Estimated by a model fitted to DFT

When Fm-3m Co(111) on P63/mmc Ti2GaN(0001) is calculated with estimated r²SCAN+rVV10, the work of separation (WoS) is 5.28 J m-2. We ran estimated r²SCAN+rVV10 on hexagonal NbN (10-11) with an Ir (100) overlayer and found that its work of separation (WoS) is 5.03 J m-2. When Ag2BaSnS4 (010) with a ZrGe (001) overlayer is calculated with estimated r²SCAN+rVV10 (remark: this method failed a lab check: work of separation), the work of separation (WoS) is 1.21 J m-2. When TaO2 (101) with a PtSi (100) overlayer is calculated with estimated r²SCAN+rVV10, the work of separation (WoS) is 2.14 J m-2. We ran estimated r²SCAN+rVV10 on R-3m As(0001) on Fm-3m RbF(100) (remark: this method failed a lab check: work of separation) and found that its work of separation (WoS) is 0.18 J m-2. We ran estimated r²SCAN+rVV10 on Co2AlSi2 (0001) with a Cd (0001) overlayer and found that its work of separation (WoS) is 1.34 J m-2. When ZrSe3 (001) with a SiGe (110) overlayer is calculated with estimated r²SCAN+rVV10, the work of separation (WoS) is 0.5 J m-2. We ran estimated r²SCAN+rVV10 on Au (110) with an YZn (100) overlayer and found that its work of separation (WoS) is 3.77 J m-2. When NaI (100) with a NiSi2 (111) overlayer is calculated with estimated r²SCAN+rVV10 (remark: this method failed a lab check: work of separation), the work of separation (WoS) is 0.32 J m-2. We ran estimated r²SCAN+rVV10 on NaCl (100) with a NdOCl (001) overlayer and found that its work of separation (WoS) is 0.47 J m-2. When LaPd3 (111) with a CuTe (001) overlayer is calculated with estimated r²SCAN+rVV10, the work of separation (WoS) is 1.22 J m-2. We ran estimated r²SCAN+rVV10 on P21/m TaS3(10-2) on I-42d ZnGeAs2(110) (remark: this method failed a lab check: work of separation) and found that its work of separation (WoS) is 0.24 J m-2.